Machine-learning estimates for known or invented materials.

In₀.₅Al₀.₁₂₅Ga₀.₃₇₅P/InₓAl₁₋ₓP (x = 0.5) heterostructure, strained to GaAs (001) / ML-HSE06 + spin-orbit coupling / predicted Eg(In₀.₅Al₀.₅P): 2.2 eV